Mg$_4$ZrPt$_5$(100) surface in P4/mmm, no. 123 by ML-r2SCAN → work function φ 4.08 eV
Ni$_2$W$_2$MgC$_3$(10-10) surface in P6$_3$/mmc, no. 194 by ML-r2SCAN → surface energy γ 2.30 J/m²
Ca2NiCoRh2 in P42/mnm, (001) surface by ML-PBEsol → work function φ 2.41 eV
MgZn$_4$O$_5$ in P2$_1$, no. 4, point defect V$_{\mathrm{O}}$ by ML-HSE06 (remark: further charges may be stable) → (+/0) thermodynamic transition level above the valence band edge 1.90 eV
Ba$_6$Sr$_3$Sn$_2$O$_{12}$ in P1, no. 1 by ML-r2SCAN → ε$_s$ 22.1
amorphous B48N19Si33 at 2.443 g/cm³ by ML-r2SCAN+rVV10 (remark: a learned potential made the glass) → formation energy -0.10 eV per atom
MgZn$_7$S$_8$ in F-43m, no. 216, Mg interstitial migration, ion charge: 2, path: the easiest by ML-HSE06 on a learned potential's paths → migration barrier 0.97 eV
Rh$_2$HfCa in P6$_3$/mmc, no. 194 by ML-r2SCAN → modulus of elasticity in shear 35.0 GPa
Hg$_{0.625}$Mg$_{0.375}$Se$_{0.125}$Te$_{0.875}$/InSb$_{0.375}$P$_{0.625}$ heterostructure, coherently strained to (001)-oriented CdTe by ML-HSE06 with spin–orbit coupling (remark: this method failed a lab check) → valence band offset of Hg$_{0.625}$Mg$_{0.375}$Se$_{0.125}$Te$_{0.875}$ with respect to InP$_{0.625}$Sb$_{0.375}$ -0.36 eV
Zn$_2$Cd$_4$Hg$_3$Se$_9$ in I4/mcm, no. 140 by ML-r2SCAN → optical dielectric constant calculated with r2SCAN 8.2
AlRuSbS$_2$ in Pca2$_1$, no. 29 by ML-r2SCAN+rVV10 → formation energy -0.70 eV per atom
Pt3SnBi5 in P31m by ML-r2SCAN → predicted VBM–CBM gap 0.00 eV
Pb(111)/rock salt-type LiF(110) interface by ML-r2SCAN+rVV10 with HSE06 band edges → electron Schottky barrier 5.95 eV
Fm-3m Cu(111) on Pmc21 ScAlN2(010) [wurtzite (10-10)] by ML-r2SCAN+rVV10 with HSE06 band edges (remark: this method failed a lab check) → electron Schottky barrier 2.28 eV
AgCoO$_2$(0001) on NaBr(100) by ML-r2SCAN+rVV10 with HSE06 band edges → valence band offset of AgCoO$_2$ with respect to NaBr 2.68 eV
GdAsCl$_8$(110) surface in P-4, no. 81 by ML-r2SCAN+rVV10 → VBM depth below vacuum 7.87 eV